At the ML-r2SCAN meta-GGA level, amorphous Te–Zn–In–Hf–O (13.7 at.% Te, 9.5 at.% Zn, 8.7 at.% In, 6.1 at.% Hf and 62 at.% O) (remark: a learned potential made the glass) shows a static dielectric constant of 16.4.